According to ML-r2SCAN, Er$_2$Si$_2$O$_7$ (space group P1, #1) has a Fröhlich polaron constant α of conduction electrons of 2.34.

At the ML-r2SCAN level, Ba$_3$PbO$_4$ (space group Pm$\bar{3}$m, #221) shows a Fröhlich polaron constant α of conduction electrons of 2.16.

At the ML-r2SCAN level, Sc$_{12}$Ga$_{12}$SnC$_7$O$_{20}$ (space group P422, #89) shows a Fröhlich polaron constant α of conduction electrons of 1.77.

At the ML-r2SCAN level, Tm2O2(CS2) (space group P-3m1) shows a Fröhlich polaron constant α of conduction electrons of 2.25.

At the ML-r2SCAN+rVV10 and r2SCAN level, ZrPb$_2$F$_8$ (space group C2/m, #12) shows a Fröhlich polaron constant α of conduction electrons of 7.3.

According to ML-r2SCAN, Na$_2$Sc$_2$Rh$_2$SO$_{10}$ (space group C2/c, #15) has a Fröhlich polaron constant α of conduction electrons of 4.3.

At the ML-r2SCAN level, BaGa$_2$O$_4$ (space group P4$_1$22, #91) shows a Fröhlich polaron constant α of conduction electrons of 2.38.

At the ML-r2SCAN level, Bi$_6$TeO$_{12}$ (space group R$\bar{3}$, #148) shows a Fröhlich polaron constant α of conduction electrons of 2.72.

According to ML-r2SCAN, MgZn$_2$S$_3$ (space group Cc, #9) has a Fröhlich polaron constant α of conduction electrons of 0.65.

According to ML-r2SCAN, SrPt$_4$P$_6$ (space group C2/c, #15) has a Fröhlich polaron constant α of conduction electrons of 0.173.

According to ML-r2SCAN, Rb$_2$PbP$_2$O$_7$ (space group P$\bar{1}$, #2) has a Fröhlich polaron constant α of conduction electrons of 6.5.

At the ML-r2SCAN level, BiF3 (space group R-3c) shows a Fröhlich polaron constant α of conduction electrons of 5.4.

According to ML-r2SCAN, K$_2$PtS$_2$ (space group Cmc2$_1$, #36) has a Fröhlich polaron constant α of conduction electrons of 2.56.

At the ML-r2SCAN level, In2NiGeAsP3 (space group C2) shows a Fröhlich polaron constant α of conduction electrons of 0.123.

At the ML-r2SCAN level, Ga$_2$(CN$_2$)$_3$ (space group P6/mmm, #191) shows a Fröhlich polaron constant α of conduction electrons of 2.21.

At the ML-r2SCAN level, SrBiO(AsO$_4$) (space group Pnn2, #34) shows a Fröhlich polaron constant α of conduction electrons of 3.20.

At the ML-r2SCAN level, Zr3Pd3Sb4 (space group I-43d) shows a Fröhlich polaron constant α of conduction electrons of 0.197.

At the ML-r2SCAN level, CsIO$_4$ (space group I4$_1$/a, #88) shows a Fröhlich polaron constant α of conduction electrons of 4.7.

At the ML-r2SCAN level, Ag$_2$Ga$_2$Se$_3$Te (space group C2, #5) shows a Fröhlich polaron constant α of conduction electrons of 0.214.

According to ML-r2SCAN, Ba$_2$Pu$_3$O$_8$ (space group C2/m, #12) has a Fröhlich polaron constant α of conduction electrons of 6.2.

According to ML-r2SCAN, SrGeF$_6$ (space group R$\bar{3}$, #148) has a Fröhlich polaron constant α of conduction electrons of 4.7.

At the ML-r2SCAN level, K2RhTe3O12 (space group R-3m) shows a Fröhlich polaron constant α of conduction electrons of 4.3.

According to ML-r2SCAN+rVV10 and r2SCAN, Sn$_3$P$_4$ (space group P$\bar{4}$3m, #215) has a Fröhlich polaron constant α of conduction electrons of 0.117.

At the ML-r2SCAN level, Ge$_3$TeSe$_2$ (space group P$\bar{3}$m1, #164) shows a Fröhlich polaron constant α of conduction electrons of 0.246.

At the ML-r2SCAN level, RbGaH$_4$ (space group Pnma, #62) shows a Fröhlich polaron constant α of conduction electrons of 4.6.

According to ML-r2SCAN, Cs$_2$RbErO$_3$ (space group C2/m, #12) has a Fröhlich polaron constant α of conduction electrons of 3.29.

According to ML-r2SCAN, BiYS2F2 (space group P4mm) has a Fröhlich polaron constant α of conduction electrons of 1.49.

According to ML-r2SCAN, AlScO$_2$Te (space group P2$_1$/m, #11) has a Fröhlich polaron constant α of conduction electrons of 1.74.

According to ML-r2SCAN+rVV10 and r2SCAN, Mg$_2$OGeAs$_4$ (space group I$\bar{4}$, #82) has a Fröhlich polaron constant α of conduction electrons of 0.264.

At the ML-r2SCAN level, Cs$_2$Li$_2$TiO$_4$ (space group P$\bar{1}$, #2) shows a Fröhlich polaron constant α of conduction electrons of 3.73.

At the ML-r2SCAN level, MnInAlS$_4$ (space group I$\bar{4}$, #82) shows a Fröhlich polaron constant α of conduction electrons of 1.14.

According to ML-r2SCAN+rVV10 and r2SCAN, Mg$_2$BeZn$_3$S$_6$ (space group Imm2, #44) has a Fröhlich polaron constant α of conduction electrons of 0.67.